Estimated by a model fitted to DFT

[ML-estimated r2SCAN+rVV10] Pm-3m Pd3Sn(111) on P-62m Pd2Si(0001): work of separation = 2.79 J/m2
[ML-estimated r2SCAN+rVV10] niobium-tin(110) [Pm-3n]/sodium(111) [Im-3m]: work of separation = 1.23 J/m2
[ML-estimated r2SCAN+rVV10] Pm-3m PdCu3(100) on Pm-3m VRh3(100): work of separation = 5.02 J/m2
[ML-estimated r2SCAN+rVV10] pentavanadium trisilicide (100) [I4/mcm]/tellurium dioxide (101) [P41212] (remark: this method failed a lab check: work of separation): work of separation = 4.23 J/m2
[ML-estimated r2SCAN+rVV10] lanthanum dihydride (111) [Fm-3m]/niobium arsenide (001) [I41md]: work of separation = 2.71 J/m2
[ML-estimated r2SCAN+rVV10] LaPd3(110) [Pm-3m]/gallium fluoride (10-14) [R-3c] (remark: this method failed a lab check: work of separation): work of separation = 1.93 J/m2
[ML-estimated r2SCAN+rVV10] ruthenium(0001)/tantalum monoboride (101) (CrB structure) (remark: this method has passed no lab check, and failed one on pairs that react): work of separation = 4.63 J/m2
[ML-estimated r2SCAN+rVV10] SmRh(110) [Pm-3m]/Cs2HgO2(001) [I4/mmm] (remark: this method failed a lab check: work of separation): work of separation = 1.03 J/m2
[ML-estimated r2SCAN+rVV10] dititanium oxide (0001) [P-3m1]/hafnium oxide (210) [Pca21] (remark: this method failed a lab check: work of separation): work of separation = 2.63 J/m2
[ML-estimated r2SCAN+rVV10] Pd3Sn(100) [Pm-3m]/molybdenum monocarbide (10-10) [P-6m2]: work of separation = 4.57 J/m2
[ML-estimated r2SCAN+rVV10] copper(111) [Fm-3m]/CuAu3(111) [Pm-3m]: work of separation = 2.85 J/m2
[ML-estimated r2SCAN+rVV10] PdGa(100) [P213]/Co2AlSi2(11-20) [P-3m1]: work of separation = 2.51 J/m2
[ML-estimated r2SCAN+rVV10] Fd-3m YNi2(111) on I4/mmm HfH2(101): work of separation = 2.42 J/m2
[ML-estimated r2SCAN+rVV10] molybdenum dioxide (100) [P21/c]/Hf3AlN(001) [Cmcm]: work of separation = 2.79 J/m2
[ML-estimated r2SCAN+rVV10] I4/mmm Ca4Sb2O(001) on Fm-3m RbBr(110): work of separation = 0.31 J/m2
[ML-estimated r2SCAN+rVV10] cadmium(0001) [P63/mmc]/lithium hydroxide (001) [P4/nmm] (remark: this method failed a lab check: work of separation): work of separation = 0.23 J/m2
[ML-estimated r2SCAN+rVV10] Fddd TiSi2(010) on P4/mmm FePt(100): work of separation = 4 J/m2
[ML-estimated r2SCAN+rVV10] ScPd3(111) [Pm-3m]/nickel subsulfide (10-11) [R32]: work of separation = 2.22 J/m2
[ML-estimated r2SCAN+rVV10] beryllium(10-10) [P63/mmc]/platinum silicide (101) [Pnma]: work of separation = 2.89 J/m2
[ML-estimated r2SCAN+rVV10] osmium(0001)/zirconia(210) (polar orthorhombic hafnia structure) (remark: this method failed a lab check: a work of adhesion's change between two substrates): work of separation = 1.93 J/m2
[ML-estimated r2SCAN+rVV10] Mo3B2(100) [P4/mbm]/ditungsten carbide (111) [Pbcn]: work of separation = 5.27 J/m2
[ML-estimated r2SCAN+rVV10] arsenic(0001) [R-3m]/rubidium calcium fluoride (100) [Pm-3m] (remark: this method failed a lab check: work of separation): work of separation = 0.27 J/m2
[ML-estimated r2SCAN+rVV10] beryllium selenide (110) [F-43m]/bismuth selenide (0001) [R-3m]: work of separation = 0.21 J/m2
[ML-estimated r2SCAN+rVV10] tantalum(110) [Im-3m]/titanium monoboride (001) [Pnma]: work of separation = 4.9 J/m2